We used a machine-learned model to estimate what the named method would give for every value below; these are not calculations or measurements. Some random noise has been added.

[ML-predicted HSE] The pairing energy for neutral defects (positive if bound) for a substitutional sulfur dopant neighboring a gold interstitial in Si is 1.2 eV.
The ML-predicted HSE binding energy (positive if they attract) (between neutral defects) for interstitial Na next to interstitial Ta in diamond cubic Si (Fd-3m) is 0.84 eV.
The neutral-interstitial binding energy that ML-predicted HSE assigns to the defect in diamond-cubic Ge (Fd-3m) made by adding the iron interstitial to a vacancy decorated with one As on adjacent substitutional sites is 3.80 eV.
The E_b (neutral pair from neutral constituents, > 0 is attractive) that ML-predicted HSE assigns to the N_Si–Cu_i center in silicon (Si) is about 1.58 eV.
ML-predicted HSE predicts the trapping energy (energy released when the neutral cluster binds one more neutral interstitial) for chlorine at an interstitial site bound to the Ga2V cluster in Si to be 4.85 eV.
Next is a Nb substitutional neighboring an Y substitutional in Si, where ML-predicted HSE puts the E_bind for neutral defects (positive = bound) at about 3.3 eV.
With the ML-predicted HSE functional, the binding energy for neutral defects (positive = bound) for the zinc interstitial next to a niobium substitutional on germanium in zinc-blende Si$_{0.5}$Ge$_{0.5}$ (F-43m, chemically ordered alloy) works out to 1.27 eV.
If ML-predicted HSE is used for Cl on Ge's site next to Pd on Ge's site in diamond-cubic Ge (Fd-3m), the resulting binding energy (positive if they attract) (between neutral defects) is about 1.68 eV.
This section concerns a Sc–Na defect pair (Sc_{i}–Na_{i}) in zinc-blende Si0.5Ge0.5 (F-43m, No. 216, ordered alloy), whose binding energy Eb (isolated defects minus complex) for neutral defects in ML-predicted HSE is 0.7 eV.
Density functional theory with ML-predicted HSE puts the binding energy (positive if they attract) (between neutral defects) for a complex of Na at an interstitial site and substitutional Na in Si-I at 2.11 eV.
The total binding energy (neutral cluster relative to all its separate neutral parts, positive if bound) that ML-predicted HSE assigns to a vacancy with one S and two Ga on neighbouring lattice sites in diamond cubic Si (Fd-3m) is about 5.4 eV.
As for the cobalt interstitial trapped by a vacancy decorated with four Sn on adjacent substitutional sites in germanium (Ge) (remark: all defects neutral), the interstitial-to-cluster binding energy with ML-predicted HSE comes out at 2.0 eV.
Density functional theory with ML-predicted HSE puts the complex binding energy for neutral defects (isolated defects minus complex) for the carbon-lithium pair (C_Si–Li_Si) in zinc blende SiGe (F4̄3m, #216, atomically ordered alloy) at 0.5 eV.
